At the ML-r2SCAN+rVV10 with HSE06 band edges level, Rh(111) on C(110) (diamond structure) shows a Schottky barrier Φ_n of 4.16 eV.
At the ML-r2SCAN+rVV10 level, Cd4Mg4S3Se2Te3 (No. 156) shows a shear modulus of 15.3 GPa.
At the ML-r2SCAN+rVV10 level, amorphous Ta–La–Hf–O (22.2 at.% Ta, 6.8 at.% La, 1.8 at.% Hf and 69.2 at.% O) (remark: a learned potential made the glass) shows a mass density (ρ) of 7.55 g/cm3.
At the ML-HSE06+SOC level, InSb0.0625As0.9375/In0.4375Al0.5625As0.625P0.375, strained to GaSb (001) (remark: this method failed a lab check) shows a conduction band step from the first layer to the second layer of 0.84 eV.
At the ML-DFT-r2SCAN level, Zr3Zn3Se2 (Pmma) shows a formation energy per atom of -0.79 eV atom⁻¹.
At the ML-r2SCAN+rVV10 with HSE06 band edges level, Ta(110)/HfS2 monolayer (remark: this method failed a lab check) shows a Schottky barrier Φ_n of 0.50 eV.
According to ML-DFT-r2SCAN, Ba3MoO9Tl2 (No. 6) has a hole effective mass of 1.27 m0.
At the ML-r2SCAN+rVV10 level, the (111) surface plane of In2Te3 (No. 15) (from the bulk band edges) shows an IP of 5.38 eV.
According to ML-DFT-r2SCAN, Ir5NiSc6 (No. 65) has a shear modulus of 69 GPa.
According to ML-DFT-r2SCAN, Ge and Zn on each other's sites in BaZnGe (P63/mmc) (charge: 0) has an antisite pair formation energy (nearby sites) of 0.80 eV.
At the ML-r2SCAN+rVV10 level, the (10-13) surface plane of Ba8Bi8Ca3Sr (No. 164) (from the bulk band edges) shows an IP of 3.15 eV.
At the ML-r2SCAN+rVV10 level, Ba2BeS3 (No. 164) (temp. 300 K) shows a phonon thermal conductivity of the isotopically pure crystal of 1.91 W/(m·K).
According to ML-DFT-r2SCAN, LiN4TiVZn (No. 160) has a hole effective mass of 0.68 m0.
According to ML-DFT-r2SCAN, GeSb2Si3 (No. 51) has a shear modulus of 35.6 GPa.
According to ML-r2SCAN+rVV10, a Zr2N2S(0001)/AlTaO4(010) stack, coincidence cell 2 (remark: this method failed a lab check) has a work of separation of 1.38 J m⁻².
At the ML-r2SCAN with HSE06 band edges level, a Bi_{S} center in P3S6Tm6Y (No. 162) (remark: further charges may be stable; 4f levels left out) shows a (0/−1) charge transition level above the VBM of 0.67 eV.